Machine-learning estimates, not calculations

With ML-predicted r²SCAN+rVV10, we obtain for ZrGe(001) (Pnma)/TaO₂(110) (P4₂/mnm) a work of separation of 1.9 J/m². Calculations on P63/mmc Ru(0001) on P63/mmc Cr2AlC(0001) with ML-predicted r²SCAN+rVV10 yield a work of separation of 6 J/m². Calculations on Ti₅Te₄(100) (I4/m)/NdZn(110) (Pm3̄m) with ML-predicted r²SCAN+rVV10 yield a work of separation of 1.2 J/m². With ML-predicted r²SCAN+rVV10, we obtain for InSe(0001) (P6̄m2)/Ag₂BaSnS₄(010) (I222) a work of separation of 0.2 J/m². Calculations on Fm-3m ThO2(110) on R-3m KDyS2(10-14) with ML-predicted r²SCAN+rVV10 yield a work of separation of 1.1 J/m². Calculations on Ti₂AlC(0001) (P6₃/mmc)/Ar(100) (Fm3̄m) with ML-predicted r²SCAN+rVV10 (remark: this method failed a lab check: work of separation) yield a work of separation of 0.2 J/m². With ML-predicted r²SCAN+rVV10, we obtain for YSi(010) (Cmcm)/Ge₂Sb₂Te₅(0001) (P3̄m1) (remark: this method failed a lab check: work of separation) a work of separation of 1.5 J/m². Calculations on MgTa₂O₆(100) (P4₂/mnm)/SrMg₂Sb₂(101̄1) (P3̄m1) with ML-predicted r²SCAN+rVV10 yield a work of separation of 0.6 J/m². With ML-predicted r²SCAN+rVV10, we obtain for Fm-3m ScB12(110) on Im-3m Cs(110) a work of separation of 1.2 J/m². With ML-predicted r²SCAN+rVV10, we obtain for I4/mmm TiGa3(001) on Fm-3m ScB12(100) a work of separation of 3.8 J/m². With ML-predicted r²SCAN+rVV10, we obtain for Ta(110) on C-ended Ti3AlC(001) (antiperovskite structure) (remark: this method has passed no lab check, and failed one on pairs that react) a work of separation of 4.2 J/m². Calculations on Cu₂O(111) (Pn3̄m)/NaAlF₄(010) (Cmcm) with ML-predicted r²SCAN+rVV10 yield a work of separation of 0.4 J/m². With ML-predicted r²SCAN+rVV10, we obtain for TiB₂(0001) (P6/mmm)/TiGe₂(010) (Fddd) a work of separation of 4.4 J/m². With ML-predicted r²SCAN+rVV10, we obtain for HfZrO₄(001) (P2₁) [ferroelectric hafnia (100)]/Fe₂O₃(101̄1) (R3̄c) a work of separation of 1.9 J/m². Calculations on HfB₂(112̄0) (P6/mmm)/W(110) (Im3̄m) with ML-predicted r²SCAN+rVV10 yield a work of separation of 5 J/m². Calculations on the Al-terminated γ-LiAlO2-structured LiAlO₂(101)/Be(0001) interface with ML-predicted r²SCAN+rVV10 (remark: this method failed a lab check: a work of adhesion's change between two substrates) yield a work of separation of 1.1 J/m². With ML-predicted r²SCAN+rVV10, we obtain for NbIr(101) (P4/mmm)/Cr₃Si(111) (Pm3̄n) a work of separation of 4.7 J/m². Calculations on Nb₃Al₂C(100) (P4₁32)/InTe(100) (Fm3̄m) with ML-predicted r²SCAN+rVV10 yield a work of separation of 1.8 J/m². With ML-predicted r²SCAN+rVV10, we obtain for AlInN₂(100) (Pmc2₁) [wurtzite (11-20)]/GdAlO₃(001) (Pnma) a work of separation of 2.4 J/m². Calculations on NbGe₂(0001) (P6₂22)/HfS₂(0001) (P3̄m1) with ML-predicted r²SCAN+rVV10 (remark: this method failed a lab check: work of separation) yield a work of separation of 0.8 J/m². With ML-predicted r²SCAN+rVV10, we obtain for C(0001) (P6₃/mmc)/CaSe(100) (Fm3̄m) (remark: this method failed a lab check: work of separation) a work of separation of 0.2 J/m². Calculations on TiC(100) (Fm3̄m)/AlGaN₂(010) (Pmc2₁) [wurtzite (10-10)] with ML-predicted r²SCAN+rVV10 (remark: this method failed a lab check: work of separation) yield a work of separation of 1.5 J/m². With ML-predicted r²SCAN+rVV10, we obtain for Fd-3m MgAl2O4(110) on Pm-3m SrZrO3(110) a work of separation of 2.9 J/m². Calculations on BAs(110) (F4̄3m)/La₂O₃(110) (Ia3̄) with ML-predicted r²SCAN+rVV10 yield a work of separation of 0.8 J/m². Calculations on RhTe(101̄0) (P6₃/mmc)/SmRh(110) (Pm3̄m) with ML-predicted r²SCAN+rVV10 yield a work of separation of 2 J/m². Calculations on PdGe(101) (Pnma)/NbB(111) (Cmcm) with ML-predicted r²SCAN+rVV10 yield a work of separation of 3.3 J/m². Calculations on the rock salt-structured NbN(110)/Ag(111) interface with ML-predicted r²SCAN+rVV10 (remark: this method has passed no lab check, and failed one on pairs that react) yield a work of separation of 2.4 J/m². Calculations on ScNiSb(100) (F4̄3m)/Ba₃P₄(110) (Fdd2) with ML-predicted r²SCAN+rVV10 yield a work of separation of 1.3 J/m². With ML-predicted r²SCAN+rVV10, we obtain for LaMg₂(100) (Fd3̄m)/LaGa₂(101̄2) (P6/mmm) a work of separation of 2.1 J/m². Calculations on the orthorhombic perovskite-structured NaTaO₃(120)/Hf(0001) interface with ML-predicted r²SCAN+rVV10 (remark: this method failed a lab check: a work of adhesion's change between two substrates) yield a work of separation of 2.4 J/m². With ML-predicted r²SCAN+rVV10, we obtain for Ta₂C(011̄1) (P3̄m1)/CuGaSe₂(101) (I4̄2d) (remark: this method failed a lab check: work of separation) a work of separation of 1.9 J/m². Calculations on Co(0001) (P6₃/mmc)/Cu₂SiS₃(010) (Cc) with ML-predicted r²SCAN+rVV10 (remark: this method failed a lab check: work of separation) yield a work of separation of 2 J/m².